Neural-network predictions (not first-principles results)

Calculations on Th₂ReAl₃ [P6₃/mmc] with ML-r2SCAN meta-GGA yield a resistivity at 300 K of 60 μΩ cm. Calculations on Y₂Pt [Pnma] with ML-PBEsol + spin-orbit coupling yield a resistivity at 300 K of 120 μΩ cm.